ML-r²SCAN+U predicts that Mo2CoRbO8 (space group P-3m1) has a maximum spin moment within an atomic sphere of 2.46 Bohr magnetons.
ML-DFT (r2SCAN) predicts that NiVTi (space group Cmcm) has a maximum spin moment within an atomic sphere of 0.70 Bohr magnetons.
ML-r²SCAN+U gives MnTl2F6 (space group Fm-3m) a maximum spin moment within an atomic sphere of 2.57 Bohr magnetons.
ML-DFT (r2SCAN) predicts that RuIn5Sc6 (space group Immm) has a maximum spin moment within an atomic sphere of 0.42 Bohr magnetons.
ML-DFT (r2SCAN) gives Rh2Pd2AgMn2Y7 (space group P4/mmm) a maximum spin moment within an atomic sphere of 4.00 Bohr magnetons.
ML-r²SCAN+U predicts that NiLuB3O7 (space group Aem2) has a maximum spin moment within an atomic sphere of 1.68 Bohr magnetons.
ML-DFT (r2SCAN) predicts that Mn3CrCoSi3Ge4P15 (space group Cc) has a maximum spin moment within an atomic sphere of 2.54 Bohr magnetons.
ML-r²SCAN+U gives MnB2O4 (space group P2_1/c) a maximum spin moment within an atomic sphere of 4.23 Bohr magnetons.
ML-DFT (r2SCAN) gives Rh4PdV3 (space group Pmmm) a maximum spin moment within an atomic sphere of 1.03 Bohr magnetons.
ML-DFT (r2SCAN) predicts that CdCo3O4 (space group P-43m) has a maximum spin moment within an atomic sphere of 2.32 Bohr magnetons.
ML-r²SCAN+U gives Fr4Ba2VCu2F16 (space group Immm) a maximum spin moment within an atomic sphere of 0.86 Bohr magnetons.
ML-r²SCAN+U gives CoCs2Cl4 (space group Pnma) a maximum spin moment within an atomic sphere of 2.56 Bohr magnetons.
ML-DFT (r2SCAN) predicts that FeCr2N2 (space group P-3) has a maximum spin moment within an atomic sphere of 2.64 Bohr magnetons.
ML-DFT (r2SCAN) predicts that Ni10GaYGdBa (space group P-6m2) has a maximum spin moment within an atomic sphere of 6.97 Bohr magnetons.
ML-DFT (r2SCAN) predicts that VGeIr6 (space group P4/mmm) has a maximum spin moment within an atomic sphere of 0.57 Bohr magnetons.
ML-DFT (r2SCAN) gives ZnSiSb3As2Ru2 (space group Pnma) a maximum spin moment within an atomic sphere of 0.35 Bohr magnetons.
ML-DFT (r2SCAN) gives IrNi3La4 (space group R-3m) a maximum spin moment within an atomic sphere of 0.24 Bohr magnetons.
ML-DFT (r2SCAN) gives Gd3LuO6 (space group Cmc21) a maximum spin moment within an atomic sphere of 6.92 Bohr magnetons.
ML-DFT (r2SCAN) predicts that LaCeGe3 (space group I4mm) has a maximum spin moment within an atomic sphere of 0.87 Bohr magnetons.
ML-DFT (r2SCAN) predicts that Cu2Zr9P4 (space group P4/mbm) has a maximum spin moment within an atomic sphere of 0.17 Bohr magnetons.
ML-DFT (r2SCAN) gives NiUTe2 (space group P4/nmm) a maximum spin moment within an atomic sphere of 2.42 Bohr magnetons.
ML-DFT (r2SCAN) gives Ga5AlU (space group P4/mmm) a maximum spin moment within an atomic sphere of 2.30 Bohr magnetons.
ML-r²SCAN+U gives PtNiCaO4 (space group Imma) a maximum spin moment within an atomic sphere of 1.73 Bohr magnetons.
ML-r²SCAN+U predicts that Cu2Co3Mn3Se6O20 (space group Pbcn) has a maximum spin moment within an atomic sphere of 4.06 Bohr magnetons.